Estimated by a model fitted to DFT

anatase TiO2 in I41/amd, Cl substituting for O as a nearest neighbour of Mg substituting for Ti
functional: estimated HSE06
binding energy for Cl_O(+3) + Mg_Ti(0) → Cl_O–Mg_Ti(+3): 1.13 eV

hafnon (HfSiO4), F on O's site next to Sc on Hf's site
functional: ML-predicted HSE06
neutral binding energy: 6.44 eV